Rough figures, taken from calculations and perturbed at random

Task: estimate the approximate HSE06 result for La at a site normally held by Hf adjacent to La at a site normally held by Hf in monoclinic HfO2 (remark: the host may rearrange around La_Hf–La_Hf(0)).
Answer: pair binding energy at total charge 0 0.65 eV